We used a machine-learned model to estimate what the named method would give for every value below; these are not calculations or measurements. Some random noise has been added.

In the surrogate HSE06 description of the Ti_{Ge}–Ta_{i} center in Ge, the binding energy (positive if they attract) (between neutral defects) is about 1.6 eV.
The predicted interstitial binding energy (relative to the existing neutral cluster and a distant neutral interstitial, positive if bound) for the complex formed when a single S interstitial joins a vacancy whose nearest neighbours include one Se in diamond-cubic Ge (Fd-3m), using surrogate HSE06, is 3.3 eV.
For a pair made of a substitutional Sn impurity at the Ge site and a substitutional Zn impurity at the Si site in zinc-blende Si0.5Ge0.5 (chemically ordered alloy), the surrogate HSE06 binding energy of the complex (neutral defects, positive if bound) is 0.5 eV.
Checked the surrogate HSE06 capture energy (drop in energy on adding one neutral interstitial to the neutral cluster) for Na at an interstitial site added to the C2V cluster in elemental silicon and got 3.75 eV.
Using surrogate HSE06, we find that the pair binding energy (neutral pair from neutral constituents, positive if bound) for Sn on a lattice site adjacent to N on a lattice site (Sn_Ge–N_Ge) in Ge (germanium) is about 0.79 eV.
Within the surrogate HSE06 approximation, the trap binding energy (last interstitial only, all species neutral, positive if trapped) for Li at an interstitial site added to a dopant-vacancy complex of composition N2V in diamond-cubic Ge (Fd-3m) takes the value 2.4 eV.
Here the cumulative binding energy for the vacancy-centred Sn2BV cluster in diamond-cubic Ge (Fd-3m) (remark: all defects neutral) is given by surrogate HSE06 as about 1.41 eV.
Q: What is the surrogate HSE06 E_bind (> 0 is attractive) for neutral defects for Ag on Ge's site next to Ba on Si's site in zinc-blende SiGe (F-43m, an ordered alloy)? A: 1.49 eV.
As for a vacancy–Se defect pair (v(Si)–Se(Si)) in zinc-blende Si0.5Ge0.5 (ordered alloy), the binding energy E_b (neutral pair from neutral constituents, energy released on pairing) with surrogate HSE06 comes out at 2.1 eV.
